Neural-network predictions for real and hypothetical materials (not simulated directly)

anatase-structured TiO$_{2}$ (001) with a Cu (001) overlayer by ML-r²SCAN+rVV10 with HSE06 band edges => Schottky barrier to the conduction band 0.16 eV
β-Ga$_{0.5}$Al$_{1.5}$O$_{3}$/β-Ga$_{1.25}$Al$_{0.75}$O$_{3}$ interface, coherently strained to ($\bar{2}$01)-oriented β-Al$_{1.5}$In$_{0.25}$Ga$_{0.25}$O$_{3}$ by an ML model of a dielectric-dependent hybrid + SOC (remark: this method failed a lab check) => VBO (β-Al$_{1.5}$Ga$_{0.5}$O$_{3}$ relative to β-Al$_{0.75}$Ga$_{1.25}$O$_{3}$) -0.27 eV